Estimates for ideal, clean interfaces

{"compound": "cubic CeO2(110) on tetragonal CoF2(110)", "method": "ML-predicted r²SCAN+rVV10", "W_sep [J/m^2]": 0.86}
{"compound": "cubic Fe3Al(110) on rhombohedral BaTiF6(01-12)", "method": "ML-predicted r²SCAN+rVV10", "remark": "this method failed a lab check: work of separation", "W_sep [J/m^2]": 0.71}
{"compound": "P63/mmc MnAs(10-10) on Pmc21 AlGaN2(100) [wurtzite (11-20)]", "method": "ML-predicted r²SCAN+rVV10", "remark": "this method failed a lab check: work of separation", "W_sep [J/m^2]": 1.08}
{"compound": "cubic CaSe(100) on orthorhombic Zn2SnO4(010) [spinel (110)]", "method": "ML-predicted r²SCAN+rVV10", "W_sep [J/m^2]": 1.08}
{"compound": "tetragonal ZrS(001) on hexagonal Sr(10-10)", "method": "ML-predicted r²SCAN+rVV10", "W_sep [J/m^2]": 0.97}
{"compound": "Fm-3m VN(100) on Fm-3m HoAs(100)", "method": "ML-predicted r²SCAN+rVV10", "W_sep [J/m^2]": 1.38}
{"compound": "Fm-3m Pd(110) on Cmce CoGe2(111)", "method": "ML-predicted r²SCAN+rVV10", "W_sep [J/m^2]": 3.73}
{"compound": "cubic Rh(100) on cubic DyH2(111)", "method": "ML-predicted r²SCAN+rVV10", "W_sep [J/m^2]": 3.43}
{"compound": "orthorhombic VB(001) on rhombohedral Sb2TeSe2(0001)", "method": "ML-predicted r²SCAN+rVV10", "remark": "this method failed a lab check: work of separation", "W_sep [J/m^2]": 1.41}
{"compound": "P4/mbm Mo3B2(201) on Fd-3m ZnGa2O4(110)", "method": "ML-predicted r²SCAN+rVV10", "remark": "this method failed a lab check: work of separation", "W_sep [J/m^2]": 2.15}
{"compound": "cubic Mo3Ge(100) on tetragonal MnF2(100)", "method": "ML-predicted r²SCAN+rVV10", "remark": "this method failed a lab check: work of separation", "W_sep [J/m^2]": 1.35}
{"compound": "cubic Si(100) on tetragonal ThOTe(001)", "method": "ML-predicted r²SCAN+rVV10", "W_sep [J/m^2]": 0.86}